# Properties predicted by machine learning (not first-principles results)

Within ML-r2SCAN+rVV10 with HSE06 band edges, the aluminum(111)/monolayer MoSSe (S side down) contact (remark: this method failed a lab check) is found to have an n-type SBH of 0.28 eV.
monolayer GaS on Pt(110) was studied in ML-r2SCAN+rVV10 with HSE06 band edges (remark: this method failed a lab check), where its n-type SBH equals 1.03 eV.
Within ML-r2SCAN+rVV10 with HSE06 band edges, the rhodium(110)/monolayer hafnium disulfide contact (remark: this method failed a lab check) is found to have an n-type SBH of 0.57 eV.
the tantalum disulfide/monolayer platinum disulfide contact was studied in ML-r2SCAN+rVV10 with HSE06 band edges (remark: this method failed a lab check), where its n-type SBH equals 1.71 eV.
the 1T-TaSe<sub>2</sub>/monolayer tin diselenide contact was studied in ML-r2SCAN+rVV10 with HSE06 band edges (remark: this method failed a lab check), where its n-type SBH equals 0.21 eV.
Within ML-r2SCAN+rVV10 with HSE06 band edges, the niobium diselenide/monolayer gallium selenide contact (remark: this method failed a lab check) is found to have an n-type SBH of 2.16 eV.
the gold(111)/monolayer bismuth oxyiodide contact was studied in ML-r2SCAN+rVV10 with HSE06 band edges (remark: this method failed a lab check), where its n-type SBH equals -0.23 eV.
Within ML-r2SCAN+rVV10 with HSE06 band edges, the nickel(111)/monolayer tin monosulfide contact (remark: this method failed a lab check) is found to have an n-type SBH of 0.77 eV.
Within ML-r2SCAN+rVV10 with HSE06 band edges, the cobalt disilicide (111)/monolayer MoSSe (Se side down) contact (remark: this method failed a lab check) is found to have an n-type SBH of 1.41 eV.
Within ML-r2SCAN+rVV10 with HSE06 band edges, the titanium disulfide/monolayer tin diselenide contact (remark: this method failed a lab check) is found to have an n-type SBH of 0.75 eV.
Within ML-r2SCAN+rVV10 with HSE06 band edges, monolayer SnS2 on Zn(10-10) (remark: this method failed a lab check) is found to have an n-type SBH of 0.18 eV.
Within ML-r2SCAN+rVV10 with HSE06 band edges, monolayer ZrSe3 on TiSe2 (remark: this method failed a lab check) is found to have an n-type SBH of 0.81 eV.
Within ML-r2SCAN+rVV10 with HSE06 band edges, monolayer BiOBr on Ti3C2Cl2 (remark: this method failed a lab check) is found to have an n-type SBH of -0.15 eV.
Within ML-r2SCAN+rVV10 with HSE06 band edges, the antimony(0001)/monolayer tin selenide contact (remark: this method failed a lab check) is found to have an n-type SBH of 0.89 eV.
the molybdenum disilicide (110)/monolayer gallium telluride contact was studied in ML-r2SCAN+rVV10 with HSE06 band edges (remark: this method failed a lab check), where its n-type SBH equals 0.49 eV.
monolayer Sb2Te3 on TiTe2 was studied in ML-r2SCAN+rVV10 with HSE06 band edges (remark: this method failed a lab check), where its n-type SBH equals 0.39 eV.